Approximate values: calculated results with some random noise added.

Note that the approximate hybrid DFT (HSE06) complex binding energy (energy released on pairing) for Fermi energy at the valence band edge for the Al_Si–Al_Si center in β-trisilicon tetranitride (P63/m) is -0.1 eV.
Property: complex binding energy (energy released on pairing) for (C_O–Ca_Hf)^{×} formed from C_O^{••} + Ca_Hf′′; system: the Ca_Hf–C_O center in m-hafnium(IV) oxide; approximate PBE0 value: 1.81 eV.
The table lists the approximate PBE0 complex binding energy (energy released on pairing) for (Al_Ga–Mg_Ga)^{×} formed from Al_Ga^{×} + Mg_Ga^{×} for the Mg_Ga–Al_Ga center in beta-gallium sesquioxide as 0.02 eV.
Checked the approximate PBE0 complex binding energy (energy released on pairing) for (La_Hf–Mg_Hf)^{×} formed from La_Hf^{×} + Mg_Hf^{×} for La on Hf's site next to Mg on Hf's site in monoclinic HfO2 (P21/c) (remark: the host may rearrange around La_Hf–Mg_Hf(0)) and got 1.16 eV.
Within the approximate PBE0 approximation, the complex binding energy (energy released on pairing) for (O_F–Vac_Ca)′′ formed from O_F^{×} + Vac_Ca′′ for the Vac_Ca–O_F center in CaF2 (calcium difluoride) (Fm-3m) (remark: O_F–v_Ca can rearrange into a lower defect) takes the value 0.19 eV.
Checked the approximate DFT (r2SCAN) complex binding energy (energy released on pairing) for (Ca_Hf–Si_Hf)′′ formed from Ca_Hf′′ + Si_Hf^{×} for the Si_Hf–Ca_Hf center in baddeleyite-type hafnium(IV) oxide and got about 0.8 eV.
Going by approximate DFT (r2SCAN), the complex binding energy (energy released on pairing) for (Li_Ga–Mg_Ga)′ formed from Li_Ga^{×} + Mg_Ga′ for the Mg_Ga–Li_Ga center in wurtzite gallium mononitride should be -0.2 eV.
Based on approximate DFT (r2SCAN), the complex binding energy (energy released on pairing) for (Ga_Ti–Mg_Ti)′′′ formed from Ga_Ti′ + Mg_Ti′′ for the Mg_Ti–Ga_Ti center in rutile titanium(IV) oxide (P42/mnm) (remark: sensitive to the host's soft mode) is estimated at 0.35 eV.
In the approximate hybrid DFT (HSE06) description of Al on La's site next to F on O's site in hexagonal La2O3 (P-3m1), the complex binding energy (energy released on pairing) for Fermi level at the host's own trapped hole's level is about -0.01 eV.
The table lists the approximate PBE0 complex binding energy (energy released on pairing) for (Si_Al–Vac_O)^{••} formed from Si_Al^{•} + Vac_O^{•} for the Vac_O–Si_Al center in rhombohedral lanthanum aluminium oxide (R-3c) as 0.1 eV.
For a system consisting of C on N's site next to interstitial Li in wurtzite GaN (P63mc), the approximate DFT (r2SCAN) complex binding energy (energy released on pairing) for (C_N–Li_i)^{×} formed from C_N′ + Li_i^{•} is 0.75 eV.
Question: For the Vac_As–Mg_Ga center in zincblende gallium monoarsenide (F-43m) (remark: v_As can rearrange into a lower defect), what is the complex binding energy (energy released on pairing) for (Mg_Ga–Vac_As)′′ formed from Mg_Ga′ + Vac_As′ in approximate DFT (r2SCAN)? Answer: about 0.60 eV.
